Compound & Theory & Remark & Work of separation per unit area [J m⁻²] \\
\hline
B20 PdGa(100) deposited on cubic CsBr(110) & ML-r2SCAN+rVV10 & this method failed a lab check & 0.48 \\
F-43m ZnSe(100) on P-31m PbSb2O6(11-20) & ML-r2SCAN+rVV10 & this method failed a lab check & 1.12 \\
Fm-3m Co2FeAl(111) on P4/nmm PrOI(001) & ML-r2SCAN+rVV10 & this method failed a lab check & 0.51 \\
tetragonal Cu$_{2}$HgGeS$_{4}$(001) deposited on tetragonal HgCdTe$_{2}$(001) [zincblende (100)] & ML-r2SCAN+rVV10 & this method failed a lab check & 0.52 \\
hexagonal MgB$_{2}$(10$\bar{1}$1) deposited on tetragonal Na$_{2}$HgO$_{2}$(110) & ML-r2SCAN+rVV10 & this method failed a lab check & 2.40 \\
cubic Bi$_{4}$Si$_{3}$O$_{12}$(110) deposited on orthorhombic Sb$_{2}$Se$_{3}$(100) & ML-r2SCAN+rVV10 & this method failed a lab check & 0.31 \\
double perovskite Ca$_{3}$WO$_{6}$(001) deposited on α-MoB(001) & ML-r2SCAN+rVV10 & this method failed a lab check & 1.65 \\
chalcopyrite MgGeP$_{2}$(110) deposited on fcc Cu(111), lattice match 2 & ML-r2SCAN+rVV10 & this method failed a lab check & 1.99 \\
cubic ScAs(100) deposited on pyrochlore La$_{2}$Zr$_{2}$O$_{7}$(110) & ML-r2SCAN+rVV10 & this method failed a lab check & 0.73 \\
MoSi2-type TaNi$_{2}$(110) deposited on orthorhombic SrSi$_{6}$N$_{8}$(110) & ML-r2SCAN+rVV10 & this method failed a lab check & 2.90 \\
TiSi$_{2}$(001) (Fddd) deposited on antiperovskite K$_{3}$OI(110) & ML-r2SCAN+rVV10 & this method failed a lab check & 0.40 \\
Fd-3m ZrW2(111) on Pna21 BeSiN2(100) & ML-r2SCAN+rVV10 & this method failed a lab check & 3.87 \\
perovskite LaRhO$_{3}$(100) deposited on hexagonal Co(0001) & ML-r2SCAN+rVV10 & this method failed a lab check & 2.82 \\
monoclinic V$_{2}$Se$_{9}$(110) deposited on anti-Ruddlesden-Popper Ca$_{4}$P$_{2}$O(110) & ML-r2SCAN+rVV10 & this method failed a lab check & 0.95 \\
cubic RbF(100) deposited on hexagonal GaN(10$\bar{1}$0) & ML-r2SCAN+rVV10 & this method failed a lab check & 0.75 \\
Fm-3m NbN(100) on R-3m NaTmS2(10-14) & ML-r2SCAN+rVV10 & this method failed a lab check & 0.95 \\